Q: What does ML-DFT-r2SCAN give for the orthorhombic Sr₅Sn₂ (011) surface (Cccm)?
A: The surface energy per unit area is 0.52 J/m2.

Task: estimate the ML-r2SCAN+rVV10 result for the (110) surface of Bi4Te4 (P21/c).
Answer: surface energy per unit area 0.30 J/m2